{"compound": "In₀.₅₆₂₅Ga₀.₄₃₇₅As/Hg₀.₅Zn₀.₁₈₇₅Cd₀.₃₁₂₅Se, (001) orientation, at the in-plane lattice constant of InP", "method": "ML-HSE06 + spin-orbit coupling", "remark": "this method failed a lab check", "conduction band offset (second layer relative to the first layer) [eV]": -0.4}
{"compound": "Al₀.₅₆₂₅Ga₀.₄₃₇₅As₀.₆₂₅P₀.₃₇₅/germanium, (001) orientation, at the in-plane lattice constant of Ge", "method": "ML-HSE06 + spin-orbit coupling", "remark": "this method failed a lab check", "conduction band offset (second layer relative to the first layer) [eV]": 0.0}
{"compound": "In₀.₅Ga₀.₅As/In₀.₉₃₇₅Ga₀.₀₆₂₅As₀.₄₃₇₅P₀.₅₆₂₅, (001) orientation, at the in-plane lattice constant of In₀.₉₁₂₅Al₀.₀₈₇₅As", "method": "ML-HSE06 + spin-orbit coupling", "remark": "this method failed a lab check", "conduction band offset (second layer relative to the first layer) [eV]": 0.2}
{"compound": "In0.875Ga0.125As0.375P0.625/In0.25Al0.75As0.25Sb0.75 on In0.75Al0.25As0.1875P0.8125(001)", "method": "ML-HSE06 + spin-orbit coupling", "remark": "this method failed a lab check", "conduction band offset (second layer relative to the first layer) [eV]": 0.7}
{"compound": "In₀.₄₃₇₅Ga₀.₅₆₂₅As/Zn₀.₇₅Cd₀.₂₅S₀.₃₇₅Se₀.₆₂₅, (001) orientation, at the in-plane lattice constant of GaAs", "method": "ML-HSE06 + spin-orbit coupling", "remark": "this method failed a lab check", "conduction band offset (second layer relative to the first layer) [eV]": 0.3}
{"compound": "In₀.₁₂₅Al₀.₀₆₂₅Ga₀.₈₁₂₅Sb/InAs₀.₉₃₇₅Sb₀.₀₆₂₅, (001) orientation, at the in-plane lattice constant of GaSb", "method": "ML-HSE06 + spin-orbit coupling", "remark": "this method failed a lab check", "conduction band offset (second layer relative to the first layer) [eV]": -0.9}
{"compound": "CdS₀.₉₃₇₅Te₀.₀₆₂₅/GaAs₀.₀₆₂₅Sb₀.₉₃₇₅, (001) orientation, at the in-plane lattice constant of GaP", "method": "ML-HSE06 + spin-orbit coupling", "remark": "this method failed a lab check", "conduction band offset (second layer relative to the first layer) [eV]": 0.5}
{"compound": "In₀.₁₈₇₅Al₀.₃₇₅Ga₀.₄₃₇₅N/Al₀.₀₆₂₅Ga₀.₉₃₇₅N, (0001) orientation, at the in-plane lattice constant of GaN", "method": "ML-HSE06 + spin-orbit coupling", "remark": "this method failed a lab check", "conduction band offset (second layer relative to the first layer) [eV]": 0.2}
{"compound": "gallium antimonide/In₀.₂₅Al₀.₇₅Sb, (001) orientation, at the in-plane lattice constant of In₀.₂₅Ga₀.₇₅Sb", "method": "ML-HSE06 + spin-orbit coupling", "remark": "this method failed a lab check", "conduction band offset (second layer relative to the first layer) [eV]": 0.7}
{"compound": "Al₀.₄₃₇₅Ga₀.₅₆₂₅As/Zn₀.₄₃₇₅Cd₀.₅₆₂₅S, (001) orientation, at the in-plane lattice constant of Si₀.₅Ge₀.₅", "method": "ML-HSE06 + spin-orbit coupling", "remark": "this method failed a lab check", "conduction band offset (second layer relative to the first layer) [eV]": -0.7}
{"compound": "gallium antimonide/Zn₀.₄₃₇₅Cd₀.₅₆₂₅Se, (001) orientation, at the in-plane lattice constant of In₀.₆₂₅Al₀.₃₇₅As", "method": "ML-HSE06 + spin-orbit coupling", "remark": "this method failed a lab check", "conduction band offset (second layer relative to the first layer) [eV]": -0.7}
{"compound": "In₀.₁₈₇₅Al₀.₇₅Ga₀.₀₆₂₅As/AlAs₀.₉₃₇₅P₀.₀₆₂₅, (001) orientation, at the in-plane lattice constant of GaAs", "method": "ML-HSE06 + spin-orbit coupling", "remark": "this method failed a lab check", "conduction band offset (second layer relative to the first layer) [eV]": -0.1}
{"compound": "Al0.6875Ga0.3125N/ZnO on GaN(0001)", "method": "ML-HSE06 + spin-orbit coupling", "remark": "this method failed a lab check", "conduction band offset (second layer relative to the first layer) [eV]": -1.2}
{"compound": "CdS0.6875Se0.3125/In0.5625Al0.4375As on InP(001)", "method": "ML-HSE06 + spin-orbit coupling", "remark": "this method failed a lab check", "conduction band offset (second layer relative to the first layer) [eV]": 0.5}
{"compound": "In₀.₈₇₅Ga₀.₁₂₅As/InAs₀.₇₅P₀.₂₅, (110) orientation, at the in-plane lattice constant of GaSb", "method": "ML-HSE06 + spin-orbit coupling", "remark": "this method failed a lab check", "conduction band offset (second layer relative to the first layer) [eV]": 0.1}
{"compound": "silicon/Si₀.₅₉₃₇₅Ge₀.₄₀₆₂₅, (110) orientation, at the in-plane lattice constant of Si", "method": "ML-HSE06 + spin-orbit coupling", "remark": "this method failed a lab check", "conduction band offset (second layer relative to the first layer) [eV]": 0.1}